Source of all values: a machine-learned model estimating the named method's output, not calculations or measurements. Some random noise has been added.

Surrogate HSE06 hybrid DFT puts the binding energy of the added interstitial for the defect in diamond-cubic germanium made by adding an interstitial Mn atom to a vacancy decorated with two S on adjacent substitutional sites (remark: all defects neutral) at about 2.71 eV.
The pair binding energy (neutral defects, positive if bound) obtained with surrogate HSE06 hybrid DFT for a Sn–Na defect pair (Sn_Si–Na_Si) in zircon-type ZrSiO4 is 0.7 eV.
Entry for the Pd(001)/baddeleyite-structured HfO$_2$($\bar{1}$11) interface with 12.2 atoms/nm² of S (remark: not checked against measurements): surrogate r2SCAN meta-GGA relaxed separation work (lower of the values for leaving the impurity on the film or on the substrate) = about 0.15 J/m².
Modelling the Li_i–C_i center in rutile TiO2 with surrogate HSE06 hybrid DFT, one finds that the association energy for neutral pair from neutral constituents (positive if bound) is 1.0 eV.
Based on surrogate HSE06 hybrid DFT, the E$_b$ (positive means attraction) for neutral defects for interstitial C next to interstitial Cr in diamond cubic Si (Fd-3m) is estimated at 1.5 eV.
The predicted segregation energy (dopant energy at the best interface site minus that inside the semiconductor) for Ge at a site normally held by Si at the Si(111) face beneath a layer of BaGe (remark: an idealized interface), using surrogate r2SCAN meta-GGA, is 0.0 eV.
For the Cd(0001)-on-B-terminated ScB$_2$(11$\bar{2}$1) interface carrying Cl impurities at 1.2e15 cm⁻² (remark: not checked against measurements), the relaxed work of separation (cost per unit area of detaching the film, with the impurity on the more favourable face) at the surrogate r2SCAN meta-GGA level of theory is about 0.9 J/m².
For reference, the surrogate r2SCAN meta-GGA segregation energy (final minus initial energy as the dopant leaves the semiconductor interior for the best interface site) for a single W interstitial at the junction of Lu and SiGe(001) (remark: an idealized interface) is -1.64 eV.
For the interfacial work of separation for a layer of K(110) on a substrate of TiN(110) with S at an areal density of 10.6 nm^-2 sandwiched between them (remark: not checked against measurements), the surrogate r2SCAN meta-GGA value is 1.7 J/m².
Going by surrogate r2SCAN meta-GGA, the impurity-modified work of separation for an overlayer of La(111) on TaB(111) with 9.8e14 atoms/cm² of N at the buried interface (remark: not checked against measurements) should be about 2.35 J/m².
The table lists the surrogate r2SCAN meta-GGA interface segregation energy (referenced to the dopant inside the semiconductor, negative if the best interface site attracts it) for Al at a site normally held by Si sitting between the Mo$_3$Ge film and the Si(001) surface (remark: an idealized interface) as -1.8 eV.
The surrogate HSE06 hybrid DFT value of the pairing energy (neutral defects, positive means attraction) for Ag on B's site next to interstitial O in BN (F-43m) is about 1.27 eV.
The surrogate r2SCAN meta-GGA prediction for the work of separation (relaxed, with the impurity staying on whichever surface gives the lower energy) of Al$_3$Sc(111) on CaF$_2$(111) with 0.58 ML of N where the two meet (remark: not checked against measurements) is 0.9 J/m².
